ML-r2SCAN+rVV10 gives Rb2AgNbS4 in Fddd (at 300 K) a percentage contribution of four-phonon processes to the scattering of heat-carrying phonons of 27.1.
ML-r²SCAN predicts that a neutral Pt vacancy defect in ScRh<sub>4</sub>Pt<sub>3</sub> in #139 has a M<sub>tot</sub>(with vacancy) − M<sub>tot</sub>(pristine) of 0.004 μB.